Rough figures, taken from calculations and perturbed at random

Task: estimate the approximate HSE06 result for a substitutional Mg dopant neighboring a substitutional Ge dopant in carbon (Fd3̄m, cubic).
Answer: Eb (neutral defects, positive = bound) 3.28 eV

Q: What does approximate HSE06 give for a vacancy of O next to interstitial H in HfO2 (Pca21)?
A: The Eb (V_{O}⁻² + Hᵢ⁻¹ ⇌ (V_{O}-Hᵢ)⁻³, positive = bound) is 0.84 eV.

Q: What does approximate HSE06 give for the O interstitial neighboring a Si-site vacancy in zinc blende Si₀.₅Ge₀.₅ (chemically ordered alloy) (remark: v_Si–O_i(-2) can rearrange into a lower defect)?
A: The Eb (V_{Si}⁻² + Oᵢ⁰ ⇌ (V_{Si}-Oᵢ)⁻², positive = bound) is 0.87 eV.

Q: What does approximate HSE06 give for substitutional S on the O site neighboring substitutional S on the O site in α-quartz silica (P3₂21, trigonal)?
A: The Eb (S_{O}⁺¹ + S_{O}⁺¹ ⇌ (S_{O}-S_{O})⁺², positive = bound) is 0.32 eV.

Task: estimate the approximate HSE06 result for Sn on Si's site next to interstitial Ni in diamond cubic Si (Fd-3m).
Answer: Eb (Sn_{Si}⁰ + Niᵢ⁰ + h⁺ ⇌ (Sn_{Si}-Niᵢ)⁺¹, positive = bound) -0.34 eV

Q: What does approximate HSE06 give for Ga on Al's site next to N on O's site in theta-Al2O3 (C2/m)?
A: The Eb (neutral defects, positive = bound) is 0.21 eV.

Task: estimate the approximate HSE06 result for the F interstitial neighboring a Ga-site vacancy in wurtzite gallium nitride (P6₃mc, hexagonal) (remark: v_Ga–F_i(-4) may not be converged; v_Ga–F_i can rearrange into a lower defect; F_i can rearrange into a lower defect).
Answer: Eb (V_{Ga}⁻³ + Fᵢ⁻¹ ⇌ (V_{Ga}-Fᵢ)⁻⁴, positive = bound) -0.46 eV

Task: estimate the approximate HSE06 result for N on S's site next to Ta on W's site in 2H-WS2 (P63/mmc).
Answer: Eb (neutral defects, positive = bound) -0.11 eV